Hg₉Be₅Se₆S₈ in P1̄, Se antisite on the Hg site (SeHg)
functional: ML-HSE06 hybrid DFT
remark: further charges may be stable
(+1/0) donor level above the valence band: 0.47 eV

Ti₂Sm₂O₅S₂ in I4/mmm, H interstitial (Hᵢ)
functional: ML-HSE06 hybrid DFT
remark: further charges may be stable; 4f levels left out
(+1/0) donor level above the valence band: 1.99 eV

AlGa₂P₃ in I4̄m2, P monovacancy (VP)
functional: ML-r2SCAN with HSE06 band edges
remark: further charges may be stable
(+1/0) donor level above the valence band: 1.32 eV

Y₇Li₃Ge₂S₈ in P1̄, Ga-for-Ge substitution (GaGe)
functional: ML-HSE06 hybrid DFT
remark: further charges may be stable
(+1/0) donor level above the valence band: 0.12 eV

MnSiAsP in I212121, P vacancy
functional: ML-DD-RSH-CAM
remark: further charges may be stable
(+1/0) donor level above the valence band: 0.71 eV

AlGaF₆ in R3̄, Mg-for-Al substitution (MgAl)
functional: ML-DD-RSH-CAM
remark: further charges may be stable
(+1/0) donor level above the valence band: 2.69 eV

GaMg₂CuTe₄ in I4̄2m, H interstitial (Hᵢ)
functional: ML-r2SCAN with HSE06 band edges
remark: further charges may be stable
(+1/0) donor level above the valence band: 0.85 eV

silver aluminum sulfide in Pna2₁, Ag self-interstitial (Agᵢ)
functional: ML-r2SCAN with HSE06 band edges
remark: further charges may be stable
(+1/0) donor level above the valence band: 2.97 eV

ZnNaAs in Pnma, Te-for-As substitution (TeAs)
functional: ML-r2SCAN with HSE06 band edges
remark: further charges may be stable
(+1/0) donor level above the valence band: 0.99 eV

PdTaBO6 in P-1, B vacancy
functional: ML-HSE06 hybrid DFT
remark: further charges may be stable
(+1/0) donor level above the valence band: 0.89 eV

Ca₅SrO₆ in C2/m, Ho-for-Ca substitution (HoCa)
functional: ML-r2SCAN with HSE06 band edges
remark: further charges may be stable; 4f levels left out
(+1/0) donor level above the valence band: 5.19 eV

Mg₄Te₆S₁₈ in Pm3̄n, Te monovacancy (VTe)
functional: ML-r2SCAN+rVV10 with HSE06 band edges
remark: further charges may be stable
(+1/0) donor level above the valence band: 0.59 eV